# Approximate values from a learned model

Hf (hafnium) (space group P6/mmm), dilute Cu solute by ML-r²SCAN => enthalpy of solution from the pure element 0.7 eV
Ca2Mg6Pd3PbSe16 (space group Pnma) by ML-r²SCAN => static εr 20
P (phosphorus) (space group Cmce), dilute Mn solute by ML-r2SCAN+rVV10 => enthalpy of solution from the pure element 0.6 eV
Mn3Ru/a-SiO2 stack by ML-r²SCAN (remark: a learned potential made the glass) => unrelaxed work of adhesion 1.1 J/m²
Li(110) on TiO2(001) (brookite structure) by ML-r2SCAN+rVV10 with HSE06 band edges => electron Schottky barrier 0.2 eV
YLa2AgO5 (space group P4/mbm), at 300 kelvin by ML-r²SCAN => monoisotopic lattice thermal conductivity 2.9 W/m-K
stack with Cs oxide between amorphous SiO2 and amorphous HfO2 at a coverage of 3.6×10¹⁴ cations/cm² by ML-r²SCAN (remark: a learned potential made the glass; this method failed a lab check; the HfO2 is largely crystalline) => threshold voltage shift ΔVth -2.19 V
ordered Hf0.25Zr0.75N (01-11) surface (space group P-3m1) by ML-RPBE => ΔE_H (RPBE) -1.0 eV
SrHf15O31 (space group P1) by ML-r²SCAN => electron effective mass m* 4 m_e
Tl2(SH)(SeH) (space group P4_2/m), (001) slab by ML-r2SCAN+rVV10 => surface formation energy 0.2 J/m²
CdV2O6 (space group C2/m), interstitial H by ML-HSE (remark: further charges may be stable) => (0/+) defect level above the top of the valence band 2.1 eV
SbTeS glass (atomic ratio Sb:Te:S = 30:10:60) by an ML model of a learned potential => mass density (ρ) 4.1 g/cc
CaPdPt2O6 (space group Cmmm) by ML-r²SCAN => static εr 13
monolayer GaSe on graphite by ML-r2SCAN+rVV10 with HSE06 band edges (remark: this method failed a lab check) => electron Schottky barrier 1.2 eV
β-Al0.5In0.5GaO3–β-Al0.75In0.25GaO3 heterointerface on β-AlGaO3(001) by an ML model of a dielectric-dependent hybrid + SOC (remark: this method failed a lab check) => Ec(β-Al0.75In0.25GaO3) - Ec(β-Al0.5In0.5GaO3) 0.6 eV
La4InSi3Ni2Ge (space group P3m1) by ML-r²SCAN => unscreened plasma frequency 2.4 eV
Sc4PdGa3 (space group P4/mmm) by ML-r²SCAN => unscreened plasma frequency 3.5 eV
AlBi12Pt2Rh (space group Pmna) by ML-r²SCAN => unscreened plasma frequency 3.0 eV
1L GaS/Ta (110) by ML-r2SCAN+rVV10 => rigid work of separation 5.0 J/m²
Be2CuC3O9 (space group P4_122) by ML-r²SCAN => formation energy from the elements -1.7 eV atom⁻¹
Ra2PAuSe4O12 (space group P-1) by ML-r²SCAN => bulk modulus 29 GPa
Hf2ZnCo3Pt12 (space group C2/m) by ML-r²SCAN => predicted E_gap 0.0 eV
aluminum hafnium yttrium oxide glass (Hf/(Al+Hf+Y) = 0.16, Y/(Al+Hf+Y) = 0.04) by ML-r2SCAN+rVV10 (remark: a learned potential made the glass) => formation energy per atom -3.3 eV atom⁻¹
a-Be0.8Hf0.2O1.2 deposited on GaN by ML-r2SCAN with hybrid band edges (remark: a learned potential made the glass; this method failed a lab check) => conduction-band offset ΔEc (barrier for electrons) 2.6 eV